ML estimates for materials that may not exist (not simulated directly)

Pt(110) contact to 1L arsenene by ML-r2SCAN+rVV10 with HSE06 band edges (remark: this method failed a lab check) → electron Schottky barrier 0.9 eV